Pt3Ru on amorphous HfO2
functional: ML-r2SCAN
remark: a learned potential made the glass
work of separation W_sep without relaxation: 1.64 J/m2

crystalline WNi/a-ZrO2 interface
functional: ML-r2SCAN
remark: a learned potential made the glass
work of separation W_sep without relaxation: 3.09 J/m2

AgTc/a-SiO2 interface
functional: ML-r2SCAN
remark: a learned potential made the glass
work of separation W_sep without relaxation: 0.25 J/m2

Ba3Bi/a-Al2O3 interface
functional: ML-r2SCAN
remark: a learned potential made the glass
work of separation W_sep without relaxation: 2.20 J/m2

HfSb/a-SiO2 interface
functional: ML-r2SCAN
remark: a learned potential made the glass
work of separation W_sep without relaxation: 0.36 J/m2

largely disordered Cd3Al/a-HfO2 interface
functional: ML-r2SCAN
remark: a learned potential made the glass
work of separation W_sep without relaxation: 1.30 J/m2

MgIr/a-ZrO2 interface
functional: ML-r2SCAN
remark: a learned potential made the glass
work of separation W_sep without relaxation: 2.74 J/m2

AlAg/a-ZrO2 interface
functional: ML-r2SCAN
remark: a learned potential made the glass
work of separation W_sep without relaxation: 1.69 J/m2

Ru3Sr/a-Al2O3 interface
functional: ML-r2SCAN
remark: a learned potential made the glass
work of separation W_sep without relaxation: 1.83 J/m2

Ni3Os on amorphous Al2O3
functional: ML-r2SCAN
remark: a learned potential made the glass
work of separation W_sep without relaxation: 1.55 J/m2

crystalline Ti3HfN4 on amorphous HfSiO4 with 7 O/nm² between them
functional: ML-r2SCAN
remark: a learned potential made the glass
work of separation W_sep without relaxation: 3.29 J/m2

crystalline Ni3Rh/a-ZrO2 interface
functional: ML-r2SCAN
remark: a learned potential made the glass
work of separation W_sep without relaxation: 1.53 J/m2

largely disordered Hf3Ag/a-ZrO2 interface
functional: ML-r2SCAN
remark: a learned potential made the glass
work of separation W_sep without relaxation: 4.37 J/m2

crystalline IrTa on amorphous HfO2 with 7 O/nm² between them
functional: ML-r2SCAN
remark: a learned potential made the glass
work of separation W_sep without relaxation: 3.38 J/m2

crystalline CuNi on amorphous Al2O3
functional: ML-r2SCAN
remark: a learned potential made the glass
work of separation W_sep without relaxation: 1.09 J/m2

CaTa/a-ZrO2 interface
functional: ML-r2SCAN
remark: a learned potential made the glass
work of separation W_sep without relaxation: 3.24 J/m2